# Properties predicted by machine learning for materials that may not exist (not calculations)

Q: What does ML-r2SCAN give for the (110) surface of Sc15Fe8Pt8Si in F-43m?
A: The surface energy σ is 1.61 J/m2.

Task: estimate the ML-r2SCAN result for the (121) face of InGaAg₂S₄ in I-4.
Answer: surface energy σ 0.54 J/m2

Task: estimate the ML-r2SCAN result for the (010) face of Y₆AsP₅ in C2/m.
Answer: surface energy σ 1.43 J/m2

Task: estimate the ML-r2SCAN result for the (001) face of Mn₉Hf₂RbN₃ in P4/mmm.
Answer: surface energy σ 0.35 J/m2

Task: estimate the ML-r2SCAN result for the (110) surface of Mg9In8Cu2Ag7Pt7 in F-43m.
Answer: surface energy σ 1.01 J/m2

Task: estimate the ML-r2SCAN result for the (115) face of W₇N in Amm2.
Answer: surface energy σ 3.12 J/m2

Q: What does ML-r²SCAN+rVV10 give for the (10-3) face of LaSrBa₂S₄ in P2/m?
A: The surface energy σ is 0.63 J/m2.

Task: estimate the ML-r2SCAN result for the (010) face of CdCu₂Rh₂Mg₃Sb₄ in Pm.
Answer: surface energy σ 0.90 J/m2

Task: estimate the ML-r2SCAN result for the (010) surface of VRuSi4 in Pmma.
Answer: surface energy σ 1.87 J/m2

Task: estimate the ML-PBEsol result for the (112) face of WScGe₂ in I4/mmm.
Answer: surface energy σ 1.34 J/m2

Task: estimate the ML-r2SCAN result for the (0001) surface of Pd7Ge2 in P-31m.
Answer: surface energy σ 1.34 J/m2

Q: What does ML-r2SCAN give for the (10-14) face of Pb₄TiOs₃O₁₂ in R3m?
A: The surface energy σ is 0.96 J/m2.

Task: estimate the ML-r2SCAN result for the (11-1) surface of RbHo7V7O28(SO4) in Cm.
Answer: surface energy σ 0.70 J/m2

Q: What does ML-LDA give for the (311) surface of ThN in Fm-3m?
A: The surface energy σ is 1.85 J/m2.

Task: estimate the ML-r²SCAN+rVV10 result for the (21-30) face of SnCu₂La₆ in P-62m.
Answer: surface energy σ 0.99 J/m2

Q: What does ML-r²SCAN+rVV10 give for the (0001) face of Bi₂Po₂Te in R3m?
A: The surface energy σ is 0.19 J/m2.